Estimates from a network trained on simulations for possibly hypothetical materials

| compound | space group | method | volume-normalized absorption cross section of a small nanosphere in water (700–1350 nm) [μm²/μm³] |
|---|---|---|---|
| monoclinic LaCa2V2 | P2_1/m | ML-r2SCAN meta-GGA | 5.7 |
| orthorhombic MgZnAl | Pnma | ML-r2SCAN meta-GGA | 3.1 |
| rhombohedral PdRh2Ca | R3m | ML-r2SCAN meta-GGA | 3.6 |
| tetragonal CaLa2Mg | P4mm | ML-r2SCAN meta-GGA | 4.4 |